Learned estimates of DFT results for known or invented materials (not simulated directly):

[ML-r²SCAN] Zn5TeSe4 [P3m1], (11-20) surface: ionization energy = 5.55 eV
[ML-r2SCAN+rVV10] LaDyO2Cl2 [P2_1/m]: effective mass of a hole (m*_h) = 2.39 m0
[ML-r2SCAN+rVV10] CaSb3 [C2/m]: formation energy from the elements = -0.51 eV/atom
[ML-r²SCAN] Mg3Nb6O11 [P-3m1]: optical dielectric constant calculated with r2SCAN = 7.01